ML-r²SCAN predicts that crystalline Ta3AlN4 on amorphous SiO2 (remark: a learned potential made the glass) has an unrelaxed work of separation of 1.19 J/m^2.
ML-r²SCAN gives EuZnIn5O10 [P2_1/c] a hole mass of 6.0 m_0.